Within ML-r²SCAN+rVV10 with HSE06 band edges, the cubic Laves phase YPt2 (100)/wurtz-stannite AgCd2GaS4 (100) interface, lattice match 2 (remark: this method failed a lab check) is found to have an electron barrier of 0.30 eV.
Fm-3m Ag(100) on I4/mmm Bi2O2Se(101), fit 2 was studied in ML-r²SCAN+rVV10 with HSE06 band edges (remark: this method failed a lab check), where its electron barrier equals -0.40 eV.
AuSn on top of AlGaAs2 (001) was studied in ML-DFT (r2SCAN), where its interface energy equals 0.70 J/m².
Within ML-RPBE, a BaFe2Ge2(001) slab (I4/mmm) is found to have an adsorption energy of H by RPBE of 0.11 eV.
Bi2(HPO3)3 (P63/m) was studied in ML-DFT (r2SCAN), where its shear modulus equals 17.3 GPa.
C12H18CdN2O6 (C2/c) was studied in ML-r²SCAN and r²SCAN+rVV10, where its electronic permittivity equals 2.62.
Within ML-DFT (r2SCAN), RbMg3F7 (C2/c) (300 K) is found to have an isotopically pure lattice thermal conductivity of 3.2 W/(m K).
Within ML-r²SCAN+rVV10, IrY4S2 (C2/m) is found to have a bulk modulus of 78 GPa.